Machine-learning estimates for materials that may not exist (not first-principles results)

| crystal | symmetry | case | functional | remark | transition level above valence band (0/-1) [eV] |
|---|---|---|---|---|---|
| ordered Al2CSe0.5S0.5 | P21 | S monovacancy (VS) | ML-DD-RSH-CAM | further charges may be stable | 2.9 |
| MgPdPt2O6 | Cmmm | Pd antisite on the Mg site (PdMg) | ML-r²SCAN with HSE06 band edges | further charges may be stable | 1.9 |
| CaSO4 | Cmcm | N at the O position (NO) | ML-DD-RSH-CAM | further charges may be stable | 5.1 |
| PdGeO4 | C2/m | Sr at the Pd position (SrPd) | ML-r²SCAN+rVV10 with HSE06 band edges | further charges may be stable | 1.4 |
| YP5 | P21/m | Ge at the P position (GeP) | ML-r²SCAN with HSE06 band edges | further charges may be stable | 0.2 |
| Ga2Se3 | Cc | Se on Ga's site | ML-r²SCAN+rVV10 with HSE06 band edges | further charges may be stable | 0.7 |
| TeSe | P1 | F at the Se position (FSe) | ML-DD-RSH-CAM | further charges may be stable | 0.6 |
| YAgSe2 | P212121 | P on Se's site | ML-r²SCAN with HSE06 band edges | further charges may be stable | 0.3 |
| wolframite InNbO4 | - | vanadium at the Nb position | ML-HSE | further charges may be stable | 3.1 |
| Na3GdF6 | Pna21 | Mg at the Gd position (MgGd) | ML-DD-RSH-CAM | further charges may be stable | 4.5 |
| BeThN2 | P21/m | S at the Be position (SBe) | ML-r²SCAN with HSE06 band edges | further charges may be stable | 1.5 |
| ordered CdSiSb0.5As1.5 | C2 | Li at the Cd position (LiCd) | ML-DD-RSH-CAM | further charges may be stable | 0.0 |
| AlF3 | R-3c | interstitial H (H_{i}) | ML-r²SCAN with HSE06 band edges | further charges may be stable | 7.6 |
| InTe | P63/mmc | Mg at the Te position (MgTe) | ML-HSE | further charges may be stable | 0.6 |
| BiSbTe3 | R3m | Fe on Sb's site | ML-r²SCAN+rVV10 with HSE06 band edges | further charges may be stable | 0.2 |
| Cu2CdGeTe2Se2 | Fmm2 | N at the Se position (NSe) | ML-HSE | further charges may be stable | 0.0 |
| MgSe | P63mc | As at the Se position (AsSe) | ML-r²SCAN+rVV10 with HSE06 band edges | further charges may be stable | 1.6 |
| Ba2ZnSi2O7 | P-421m | Li at the Zn position (LiZn) | ML-r²SCAN with HSE06 band edges | further charges may be stable | 1.5 |
| KAlSi2S6 | I4/mcm | P at the S position (PS) | ML-DD-RSH-CAM | further charges may be stable | 2.6 |
| ScSbSe3 | P21/m | N at the Se position (NSe) | ML-r²SCAN+rVV10 with HSE06 band edges | further charges may be stable | 0.0 |
| AgGa3As2Se2 | C2 | P at the Se position (PSe) | ML-r²SCAN+rVV10 with HSE06 band edges | further charges may be stable | 0.3 |
| CsDyS4 | P4/nbm | I at the S position (IS) | ML-r²SCAN+rVV10 with HSE06 band edges | further charges may be stable; 4f levels left out | 0.8 |
| Sc2Se3 | Fddd | As at the Se position (AsSe) | ML-HSE | further charges may be stable | 0.4 |
| C4H6CuN3 | I-42d | Al at the H position (AlH) | ML-DD-RSH-CAM | further charges may be stable | 3.9 |
| ordered BeSn0.5Si0.5P2 | I-4 | Ge at the P position (GeP) | ML-HSE | further charges may be stable | 0.6 |
| K2TeO3 | P-3 | K vacancy | ML-r²SCAN with HSE06 band edges | further charges may be stable | 1.4 |
| BN | P63/mmc | Be on B's site | ML-r²SCAN | further charges may be stable | 0.9 |
| YScWN4 | Pnma | Y antisite on the N site (YN) | ML-r²SCAN | further charges may be stable | 2.7 |
| LiZn2InTe4 | Cmcm | Li monovacancy (VLi) | ML-HSE | further charges may be stable | 0.1 |
| SmBO3 | C2/c | F on O's site | ML-r²SCAN with HSE06 band edges | further charges may be stable; 4f levels left out | 5.9 |
| AlTaO4 | C2/m | Ti on Ta's site | ML-DD-RSH-CAM | further charges may be stable | 2.4 |
| Zn3SeS2 | Cc | Cu on Zn's site | ML-r²SCAN with HSE06 band edges | further charges may be stable | 1.2 |